Estimates for ideal, clean interfaces

ML-estimated r²SCAN+rVV10 predicts that Cmc21 Bi2SiO5(100) on F-43m AlAs(110) has an interfacial work of separation of 2 J m-2.

ML-estimated r²SCAN+rVV10 gives zirconium (10-11) grown on praseodymium scandate (001) (remark: this method failed a lab check: work of separation) an interfacial work of separation of 2.2 J m-2.

ML-estimated r²SCAN+rVV10 predicts that Immm V3B4(112) on Cmcm NbB(001) has an interfacial work of separation of 4.3 J m-2.

ML-estimated r²SCAN+rVV10 gives cobalt disilicide (110) grown on chromium tetraboride (101) an interfacial work of separation of 3.3 J m-2.

ML-estimated r²SCAN+rVV10 predicts that the interface between nickel (111) and V-terminated aluminium diboride-structured vanadium diboride (0001) (remark: this method has passed no lab check, and failed one on pairs that react) has an interfacial work of separation of 5.5 J m-2.

ML-estimated r²SCAN+rVV10 gives zirconium dihydride (101) grown on cesium germanium iodide (11-20) (remark: this method failed a lab check: work of separation) an interfacial work of separation of 0.5 J m-2.

ML-estimated r²SCAN+rVV10 gives Co2MnGa (110) grown on LaCu2 (10-11) an interfacial work of separation of 2.9 J m-2.

ML-estimated r²SCAN+rVV10 predicts that tin (101) grown on Ti6O (0001) has an interfacial work of separation of 3.1 J m-2.

ML-estimated r²SCAN+rVV10 predicts that ditungsten carbide (010) grown on strontium fluoride (111) (remark: this method failed a lab check: work of separation) has an interfacial work of separation of 1.1 J m-2.

ML-estimated r²SCAN+rVV10 gives Zr3O (0001) grown on lithium oxide (111) (remark: this method failed a lab check: work of separation) an interfacial work of separation of 1.4 J m-2.

ML-estimated r²SCAN+rVV10 gives Sc5Ge3 (0001) grown on Ag2BaSnS4 (100) (remark: this method failed a lab check: work of separation) an interfacial work of separation of 2.2 J m-2.

ML-estimated r²SCAN+rVV10 gives Ta2Ni (101) grown on Nb3B2 (100) an interfacial work of separation of 4.8 J m-2.